monolayer WSe2 on a NiTe2 electrode / ML-r2SCAN+rVV10 / unrelaxed work of adhesion 0.30 J/m2
monolayer ZrS2 on a PdTe2 electrode / ML-r2SCAN+rVV10 / unrelaxed work of adhesion 0.26 J/m2
monolayer α-In2Se3 (tetrahedral In down) on a Pb(100) electrode / ML-r2SCAN+rVV10 / unrelaxed work of adhesion 0.28 J/m2
monolayer MoTe2 on a Hf(10-10) electrode / ML-r2SCAN+rVV10 / unrelaxed work of adhesion 1.74 J/m2
monolayer MoS2 on a Mo(100) electrode / ML-r2SCAN+rVV10 / unrelaxed work of adhesion 2.69 J/m2
monolayer α-In2Se3 (tetrahedral In down) on a PdBi2 electrode / ML-r2SCAN+rVV10 / unrelaxed work of adhesion 0.32 J/m2
monolayer InSe on a CoSi2(110) electrode / ML-r2SCAN+rVV10 / unrelaxed work of adhesion 0.61 J/m2
monolayer Bi2Te3 on a Zn(0001) electrode / ML-r2SCAN+rVV10 / unrelaxed work of adhesion 0.45 J/m2
monolayer SnS on a NiSi2(111) electrode / ML-r2SCAN+rVV10 / unrelaxed work of adhesion 0.92 J/m2
monolayer SnS on IrTe2 / ML-r2SCAN+rVV10 / unrelaxed work of adhesion 0.39 J/m2
monolayer HfS2 on Pb(100) / ML-r2SCAN+rVV10 / unrelaxed work of adhesion 0.41 J/m2
monolayer GeS on Y(0001) / ML-r2SCAN+rVV10 / unrelaxed work of adhesion 4.75 J/m2